Output of a DFT surrogate for possibly hypothetical materials (not simulated directly)

ML-r2SCAN+rVV10 run on cubic LiCl(100)/perovskite KMgH3(110) interface finished: interface dipole Δ = -0.16 eV
ML-r2SCAN+rVV10 run on hexagonal AlN(10-10)/orthorhombic FeP2(010) interface finished: interface dipole Δ = -1.28 eV
ML-r2SCAN+rVV10 run on hexagonal Nb3S4(10-10)/BiLuO3(001) (Pcca) interface finished: interface dipole Δ = -0.04 eV
ML-r2SCAN+rVV10 run on hexagonal Ti5Si3(10-10)/NaZnAs(001) (P4/nmm) interface finished: interface dipole Δ = 1.74 eV
ML-r2SCAN+rVV10 run on Fm-3m RbCl(100) on Pna21 BiInO3(010) finished: interface dipole Δ = -1.14 eV
ML-r2SCAN+rVV10 run on antifluorite Mg2Si(110)/tetragonal MnF2(100) interface, fit 2 finished: interface dipole Δ = -0.48 eV
ML-r2SCAN+rVV10 run on cubic BaZrO3(110)/half-Heusler VFeSb(110) interface finished: interface dipole Δ = -1.15 eV
ML-r2SCAN+rVV10 run on Pm-3m AuZn(100) on Pn-3m SiC2N4(100) finished: interface dipole Δ = -2.14 eV